Surrogate-model predictions

{"compound": "Si", "system": "F–Co complex (F_i–Co_i)", "method": "ML-estimated hybrid DFT (HSE06)", "remark": "shallow levels aren't counted", "transition level below conduction band (+2/0) [eV]": 0.88}
{"compound": "GaN", "system": "Zr_i diffusion, charge state +4", "method": "ML-predicted DFT (r2SCAN)", "migration barrier [eV]": 1.7}
{"compound": "wurtzite ZnO", "space_group": "P63mc", "system": "Al on Zn's site next to C on Zn's site", "method": "ML-estimated hybrid DFT (HSE06)", "remark": "shallow levels aren't counted", "transition level above valence band (+3/+1) [eV]": 1.82}
{"compound": "rutile SnO2", "system": "Ge_i diffusion, charge state +2", "method": "ML-DFT (r2SCAN)", "migration barrier [eV]": 0.82}
{"compound": "m-HfO2", "system": "Na–La complex (Na_Hf–La_Hf)", "method": "estimated hybrid DFT (HSE06)", "binding energy (positive if they attract) (La_Hf(-1) + Na_Hf(-1) → La_Hf–Na_Hf(-2)) [eV]": 0.59}
{"compound": "monoclinic ZrO2", "space_group": "P21/c, no. 14", "system": "O–Cu complex (O_i–Cu_Zr)", "method": "estimated hybrid DFT (HSE06)", "binding energy (positive if they attract) (Cu_Zr(0) + O_i(+2) → Cu_Zr–O_i(+2)) [eV]": 1.2}
{"compound": "ZnTe", "space_group": "F-43m", "system": "Zr migration by the interstitial mechanism, zinc-blende, charge +1", "method": "ML-estimated DFT (r2SCAN)", "migration barrier [eV]": 1.61}
{"compound": "monoclinic Ga2O3", "system": "Cu–C complex (Cu_Ga–C_O)", "method": "estimated hybrid DFT (HSE06)", "remark": "shallow levels aren't counted", "transition level above valence band (0/-1) [eV]": 3.51}
{"compound": "cubic Y2O3", "space_group": "Ia-3", "system": "Ga on Y's site next to I on O's site", "method": "estimated hybrid DFT (HSE06)", "binding energy (positive if they attract) (Ga_Y(-2) + I_O(-1) → Ga_Y–I_O(-3)) [eV]": 1.02}
{"compound": "Ge", "system": "vacancy–Bi complex (Va_Ge–Bi_Ge)", "method": "ML-hybrid DFT (HSE06)", "binding energy (positive if they attract) (Bi_Ge(+1) + v_Ge(-4) → Bi_Ge–v_Ge(-3)) [eV]": 1.75}
{"compound": "cuprite Cu2O", "system": "Pt_i diffusion, charge state +1", "method": "ML-DFT (r2SCAN)", "migration barrier [eV]": 0.83}
{"compound": "beta-Si3N4", "space_group": "P63/m", "system": "Ga on N's site next to interstitial O", "method": "ML-hybrid DFT (HSE06)", "remark": "shallow levels aren't counted", "transition level above valence band (+2/+1) [eV]": 1.22}
{"compound": "InGaZnO4", "space_group": "P2/m", "system": "Al on Ga's site next to Na on Ga's site, an ordered alloy", "method": "estimated hybrid DFT (HSE06)", "binding energy (positive if they attract) (Al_Ga(0) + Na_Ga(0) → Al_Ga–Na_Ga(0)) [eV]": 0.12}
{"compound": "Si2N2O", "space_group": "Cmc21", "system": "Y on Si's site next to a vacancy of N", "method": "estimated hybrid DFT (HSE06)", "binding energy (positive if they attract) (Y_Si(-1) + v_N(-1) → Y_Si–v_N(-2)) [eV]": 0.59}
{"compound": "low quartz (SiO2)", "system": "N–C complex (N_i–C_Si)", "method": "ML-estimated hybrid DFT (HSE06)", "binding energy (positive if they attract) (between neutral defects) [eV]": 1.27}
{"compound": "4H-SiC", "space_group": "P63mc, no. 186", "system": "complex formed by a vanadium interstitial defect and a C antisite on the Si site", "method": "ML-predicted hybrid DFT (HSE06)", "remark": "shallow levels aren't counted", "transition level above valence band (+2/+1) [eV]": 1.46}
{"compound": "hexagonal La2O3", "space_group": "P-3m1, no. 164", "system": "Cl–C complex (Cl_i–C_La)", "method": "surrogate hybrid DFT (HSE06)", "remark": "shallow levels aren't counted", "transition level above valence band (0/-2) [eV]": 4.1}
{"compound": "cubic In2O3", "system": "Cr–Sr complex (Cr_i–Sr_In)", "method": "ML-hybrid DFT (HSE06)", "binding energy (positive if they attract) (Sr_In(-1) + Cr_i(+2) → Sr_In–Cr_i(+1)) [eV]": 1.12}
{"compound": "rhombohedral YOF", "system": "vacancy-assisted diffusion of substitutional Fe on Y sites, charge state -3", "method": "surrogate hybrid DFT (HSE06)", "migration barrier [eV]": 2.87}
{"compound": "tetragonal SrTiO3", "system": "vacancy-assisted diffusion of substitutional F on O sites, charge state +3", "method": "estimated hybrid DFT (HSE06)", "migration barrier [eV]": 0.62}
{"compound": "CuAu-I ordered InGaAs2", "space_group": "P-4m2, no. 115", "system": "Na–K complex (Na_In–K_In), alloy with ordered site occupancy", "method": "ML-predicted hybrid DFT (HSE06)", "binding energy (positive if they attract) (K_In(0) + Na_In(0) → K_In–Na_In(0)) [eV]": 0.7}
{"compound": "InP", "system": "vacancy–O complex (Va_In–O_P)", "method": "ML-hybrid DFT (HSE06)", "binding energy (positive if they attract) (O_P(+1) + v_In(-1) → O_P–v_In(0)) [eV]": 1.54}
{"compound": "zinc-blende BN", "system": "pair made of Zn replacing B and Na replacing B", "method": "ML-estimated hybrid DFT (HSE06)", "binding energy (positive if they attract) (Fermi level at mid-gap) [eV]": -1.11}
{"compound": "cubic Sc2O3", "system": "Se–Mg complex (Se_O–Mg_Sc)", "method": "estimated hybrid DFT (HSE06)", "binding energy (positive if they attract) (Mg_Sc(-1) + Se_O(+2) → Mg_Sc–Se_O(+1)) [eV]": 1.29}
{"compound": "molybdenite (MoS2)", "space_group": "P63/mmc, no. 194", "system": "H–Cr complex (H_i–Cr_i)", "method": "ML-estimated hybrid DFT (HSE06)", "binding energy (positive if they attract) (between neutral defects) [eV]": 1.52}
{"compound": "rhombohedral perovskite LaAlO3", "system": "Zr–W complex (Zr_La–W_Al)", "method": "estimated hybrid DFT (HSE06)", "binding energy (positive if they attract) (W_Al(0) + Zr_La(+1) → W_Al–Zr_La(+1)) [eV]": 0.31}
{"compound": "AlN", "system": "Cl–Cl complex (Cl_N–Cl_N)", "method": "ML-hybrid DFT (HSE06)", "binding energy (positive if they attract) (between neutral defects) [eV]": 0.49}
{"compound": "α-Al2O3", "space_group": "R-3c, no. 167", "system": "Na–Cl complex (Na_i–Cl_O)", "method": "ML-estimated hybrid DFT (HSE06)", "binding energy (positive if they attract) (Cl_O(+1) + Na_i(+1) → Cl_O–Na_i(+2)) [eV]": -0.17}
{"compound": "2H-WSe2", "space_group": "P63/mmc", "system": "In on W's site next to Mo on W's site", "method": "ML-estimated hybrid DFT (HSE06)", "binding energy (positive if they attract) (In_W(0) + Mo_W(0) → In_W–Mo_W(0)) [eV]": -0.03}
{"compound": "MgO", "space_group": "Fm-3m", "system": "I on O's site next to Li on Mg's site", "method": "surrogate hybrid DFT (HSE06)", "binding energy (positive if they attract) (between neutral defects) [eV]": 7.43}
{"compound": "GaAs", "system": "Ga–S complex (Ga_i–S_As)", "method": "estimated hybrid DFT (HSE06)", "binding energy (positive if they attract) (S_As(+1) + Ga_i(+1) → S_As–Ga_i(+2)) [eV]": -0.04}
{"compound": "zinc-blende SiGe", "space_group": "F-43m", "system": "As on Ge's site next to Sr on Ge's site, an ordered alloy", "method": "ML-predicted hybrid DFT (HSE06)", "binding energy (positive if they attract) (Fermi level at the conduction band's bottom) [eV]": 0.8}